Surrogate-model predictions

rutile-type TiO2 (101) with a Be (0001) overlayer / surrogate r²SCAN+rVV10 (remark: this method failed a lab check: a work of adhesion's change between two substrates) / interfacial work of separation 1.7 J/m²
LaInO3 (001) with a Zr (0001) overlayer / surrogate r²SCAN+rVV10 (remark: this method failed a lab check: a work of adhesion's change between two substrates) / interfacial work of separation 3.9 J/m²
FePd (101) on Y2C (0001) / surrogate r²SCAN+rVV10 / interfacial work of separation 3.2 J/m²
MoC (10-11) on MgNb2O6 (100) / surrogate r²SCAN+rVV10 (remark: this method failed a lab check: work of separation) / interfacial work of separation 1.5 J/m²
Pd4Se (001) on TlCl (100) / surrogate r²SCAN+rVV10 (remark: this method failed a lab check: work of separation) / interfacial work of separation 1.2 J/m²
P63/mcm Sc5Si3(0001) on I4/mcm CsN3(100) / surrogate r²SCAN+rVV10 (remark: this method failed a lab check: work of separation) / interfacial work of separation 1.2 J/m²
HfGe2 (010) on VRh3 (110) / surrogate r²SCAN+rVV10 / interfacial work of separation 4.6 J/m²
Ta (100) on monoclinic MoO2 (100) / surrogate r²SCAN+rVV10 / interfacial work of separation 3.2 J/m²
Ni (111) on Zr2InN (0001) / surrogate r²SCAN+rVV10 / interfacial work of separation 5 J/m²
Ni3Sn4 (20-1) on ZrH2 (101) / surrogate r²SCAN+rVV10 / interfacial work of separation 1.9 J/m²
PdCoO2 (0001) on Ti3InN (100) / surrogate r²SCAN+rVV10 / interfacial work of separation 5.2 J/m²
TaS3 (10-1) on Ho2O2Se (0001) / surrogate r²SCAN+rVV10 (remark: this method failed a lab check: work of separation) / interfacial work of separation 0.4 J/m²
β-Co (111) on NaCl (100) / surrogate r²SCAN+rVV10 (remark: this method failed a lab check: work of separation) / interfacial work of separation 0.5 J/m²
Ni (111) on CuTe (001) / surrogate r²SCAN+rVV10 / interfacial work of separation 1.4 J/m²
BaNbO3 (110) on Ag3PO4 (110) / surrogate r²SCAN+rVV10 (remark: this method failed a lab check: work of separation) / interfacial work of separation 2.1 J/m²
TbZn (110) on YCu5 (0001) / surrogate r²SCAN+rVV10 / interfacial work of separation 2.6 J/m²